## LaBi7Y7SbO24 in P63
ML-r²SCAN results
formation energy: -2.55 eV/atom